Properties predicted by machine learning for real and hypothetical materials.

crystal; theory; remark; electron barrier [eV]
interface between ZrRh3 and GaAs(001); ML-r²SCAN with HSE06 band edges; this method failed a lab check; 0.6
interface between Ti2Ga3 and β-Ga2O3(010); ML-r²SCAN with HSE06 band edges; this method failed a lab check; 0.2
ScB12 on 4H-SiC(0001); ML-r²SCAN with HSE06 band edges; this method failed a lab check; 1.1
interface between W5Si3 and Si(110), with Al segregated at the interface; ML-r²SCAN with HSE06 band edges; this method failed a lab check; 0.5
Nb3Au on InGaP2(110); ML-r²SCAN with HSE06 band edges; this method failed a lab check; 0.8
interface between Ta5B6 and GaN(000-1); ML-r²SCAN with HSE06 band edges; this method failed a lab check; 0.6
Fe3Pt on Si(001), with segregated S; ML-r²SCAN with HSE06 band edges; this method failed a lab check; 0.5
interface between Co and Si(111), with Sr segregated at the interface; ML-r²SCAN with HSE06 band edges; this method failed a lab check; 0.4
Sc3In on ZnSe(001); ML-r²SCAN with HSE06 band edges; this method failed a lab check; 0.6
interface between GdSi2 and 3C-SiC(001); ML-r²SCAN with HSE06 band edges; "this method failed a lab check; 4f levels left out"; 0.4
interface between LaRu2 and H-terminated diamond(001); ML-r²SCAN with HSE06 band edges; this method failed a lab check; 3.1
interface between Pt2Ge and SiGe(001); ML-r²SCAN with HSE06 band edges; this method failed a lab check; 0.8
ErAu on ZnO(0001); ML-r²SCAN with HSE06 band edges; "this method failed a lab check; 4f levels left out"; -0.5
interface between TaRh3 and GaN(10-10); ML-r²SCAN with HSE06 band edges; this method failed a lab check; 1.1
interface between LaGe and GaN(0001); ML-r²SCAN with HSE06 band edges; this method failed a lab check; 0.6
LaIr2 on Si(001); ML-r²SCAN with HSE06 band edges; this method failed a lab check; 0.5
interface between Y2C and 6H-SiC(0001); ML-r²SCAN with HSE06 band edges; this method failed a lab check; 1.2
interface between WB2 and AlGaSb2(001); ML-r²SCAN with HSE06 band edges; this method failed a lab check; 0.4
interface between VH2 and N-terminated diamond(110); ML-r²SCAN with HSE06 band edges; this method failed a lab check; 2.3
AuIn2 on 4H-SiC(000-1); ML-r²SCAN with HSE06 band edges; this method failed a lab check; 2.3
interface between Ta3B4 and GaSb(110); ML-r²SCAN with HSE06 band edges; this method failed a lab check; 0.2
interface between TaRh3 and α-Ga2O3(0001); ML-r²SCAN with HSE06 band edges; this method failed a lab check; 0.8
La4Sb3 on InGaP2(001); ML-r²SCAN with HSE06 band edges; this method failed a lab check; 0.5
interface between Hf2Ni and AlGaN2(10-10); ML-r²SCAN with HSE06 band edges; this method failed a lab check; 1.4
interface between Pt3In and Ga2AsSb(001); ML-r²SCAN with HSE06 band edges; this method failed a lab check; 0.2
interface between Cu3Se2 and Ge(001); ML-r²SCAN with HSE06 band edges; this method failed a lab check; 0.5
interface between Zr5Ge3 and ZnTe(110); ML-r²SCAN with HSE06 band edges; this method failed a lab check; 0.9
MoRh3 on CdSe(0001); ML-r²SCAN with HSE06 band edges; this method failed a lab check; -0.2
interface between ScZn and GaP(110); ML-r²SCAN with HSE06 band edges; this method failed a lab check; 1.0
ZrGe on AlP(001); ML-r²SCAN with HSE06 band edges; this method failed a lab check; 0.5
MgRh on F-terminated diamond(001); ML-r²SCAN with HSE06 band edges; this method failed a lab check; 0.9
interface between ScNiGa2 and c-BN(110); ML-r²SCAN with HSE06 band edges; this method failed a lab check; 2.8